However they are worded, all statements below give machine-learned estimates of the named method's results, not calculations or measurements. Some random noise has been added.

Modelling O on Se's site next to interstitial Au in 2H-WSe2 (P63/mmc) with ML-predicted HSE, one finds that the pair binding energy (neutral defects, isolated defects minus complex) is about 0.63 eV.
Result for a defect pair of a S interstitial defect and an O vacancy defect in rutile (TiO$_2$), ML-predicted HSE level, binding energy (positive if they attract) (between neutral defects): about 4.2 eV.
Evaluating the pairing energy for neutral defects (> 0 is attractive) for the (Moᵢ + Znᵢ) complex in zinc-blende InP (F4̄3m) with ML-predicted HSE gives 0.7 eV.
The short answer is that the ML-predicted HSE pair binding energy for neutral pair from neutral constituents (energy released on pairing) for an interstitial Li atom neighboring S replacing O (Li_{i}–S_{O}) in θ-Al2O3 (C2/m) is 0.0 eV.
